Values estimated by a neural network for possibly hypothetical materials (not calculations)

ML-r²SCAN gives RhTaO4 (No. 109) a mean polar LO phonon energy of 58.2 meV. ML-r²SCAN predicts that SrZn2O3 (No. 44) has a mean polar LO phonon energy of 55.5 meV. ML-r²SCAN gives silver cyanate (No. 4) a mean polar LO phonon energy of 20.2 meV. ML-r²SCAN gives Ag2AlGaS4 (No. 82) a mean polar LO phonon energy of 39.3 meV. ML-r²SCAN gives lanthanum hafnate (No. 36) a mean polar LO phonon energy of 59.2 meV. ML-r²SCAN gives STGS (No. 44) a mean polar LO phonon energy of 52.6 meV. ML-r²SCAN predicts that Ni5Al6O14 (No. 65) has a mean polar LO phonon energy of 84.7 meV. ML-r²SCAN gives GaHfNbO6 (No. 82) a mean polar LO phonon energy of 73.4 meV.